Surrogate-model predictions

Task: estimate the ML-HSE06 result for substitutional Sr on the La sublattice beside K at a La site in rhombohedral LaAlO3 (space group R-3c) (remark: shallow levels aren't counted).
Answer: transition level above valence band (0/-1) 0.41 eV

Q: What does ML-HSE06 give for interstitial O and As occupying one N site on neighbouring sites in beta-Si3N4 (remark: shallow levels aren't counted)?
A: The 0/-2 level, VBM-referenced is 3.16 eV.

Task: estimate the ML-HSE06 result for tellurium substituting for fluorine paired with a missing fluorine atom in CaF2 (space group Fm-3m) (remark: shallow levels aren't counted).
Answer: ε(0/-1) referenced to the valence band edge 8.62 eV

Q: What does ML-estimated HSE06 give for a nearest-neighbor pair of a S_O substitution and C substituting for O in ferroelectric orthorhombic HfO2?
A: The binding energy when E_F lies at the host's own trapped hole's level is -4.81 eV.

Task: estimate the surrogate HSE06 result for the F_Si-Ga_Si pair in diamond cubic Si.
Answer: charge-neutral pair binding energy 2.18 eV

Q: What does ML-HSE06 give for the 1NN complex of P at a site normally held by N with Mn at a site normally held by Al in wurtzite AlN (space group P63mc)?
A: The complex binding energy, Mn_Al(+1) + P_N(+1) → Mn_Al–P_N(+2) is 1.18 eV.

Q: What does ML-HSE06 give for O substituting Te and migrating via a Te vacancy, q = -2 in CdTe (space group F-43m) (zinc-blende)?
A: The migration barrier is 1.88 eV.

Task: estimate the surrogate HSE06 result for a Te_N substitution paired with a W_Ga substitution in wurtzite GaN (space group P63mc).
Answer: neutral binding energy 0.8 eV

Task: estimate the ML-estimated HSE06 result for Si substituting for Cu immediately neighbouring Be on the Cu sublattice in Cu2O (space group Pn-3m) (remark: shallow levels aren't counted).
Answer: ε(+2/+1) referenced to the valence band edge 0.97 eV

Q: What does ML-estimated HSE06 give for the P_C-H_i complex in diamond (C)?
A: The binding energy for E_F pinned at the valence band's top is -1.22 eV.

Q: What does ML-estimated HSE06 give for In replacing a Ge atom paired with a Zn atom occupying a Ge site in germanium?
A: The binding energy of the -3 complex is -0.88 eV.

Task: estimate the surrogate HSE06 result for a complex of the O vacancy and Re at a site normally held by Ga at nearest-neighbour separation in β-Ga2O3.
Answer: binding energy at E_F = the conduction band's bottom 0.41 eV

Task: estimate the ML-estimated HSE06 result for Mg on the B sublattice paired with the B vacancy at nearest-neighbour distance in h-BN.
Answer: complex binding energy for total charge -1 3.23 eV

Q: What does surrogate r2SCAN give for interstitial Ni atoms in the +1 charge state in SiC (space group F-43m) (3C)?
A: The migration energy is 1.66 eV.

Task: estimate the estimated HSE06 result for B on Si's site next to In on Si's site in orthorhombic Si2N2O (remark: shallow levels aren't counted).
Answer: thermodynamic charge transition level (-1/-2) from the valence band 2.24 eV

Q: What does estimated HSE06 give for the 1NN complex of Cu substituting for Zr with S at a site normally held by O in monoclinic ZrO2 (space group P21/c)?
A: The E_B (neutral) is 3.69 eV.

Q: What does estimated HSE06 give for As-site P with an adjacent As vacancy, q = -1 in AlAs (zinc-blende)?
A: The migration barrier is 2.52 eV.

Q: What does ML-estimated HSE06 give for an interstitial H atom with one Al atom in place of a host Mo atom as its nearest neighbour in bulk 2H-MoS2?
A: The binding energy when E_F lies at mid-gap is 1.35 eV.

Task: estimate the estimated HSE06 result for Na on Al's site next to Zn on Al's site in α-Al2O3 (space group R-3c) (remark: shallow levels aren't counted).
Answer: (+1/0) level measured from the valence band maximum 0.65 eV

Task: estimate the surrogate HSE06 result for Ni migration by the interstitial mechanism in Y2O3 (space group Ia-3) (bixbyite, charge +1).
Answer: migration barrier 0.91 eV

Q: What does surrogate HSE06 give for the nearest-neighbour configuration of the N-on-Ge substitution and substitutional S on the Ge site in zinc-blende SiGe (an ordered alloy)?
A: The E_B (neutral) is 1.16 eV.

Task: estimate the ML-HSE06 result for Ta substituting for Ga paired with the As vacancy in zinc-blende GaAs (remark: shallow levels aren't counted).
Answer: E(+3/+2) − E_VBM 0.07 eV

Q: What does surrogate r2SCAN give for interstitial hydrogen diffusion in NiSi (space group Pnma) (orthorhombic)?
A: The diffusion barrier is 0.43 eV.

Q: What does surrogate HSE06 give for Na on In's site next to interstitial Ni in zinc-blende InP?
A: The neutral binding energy is 2 eV.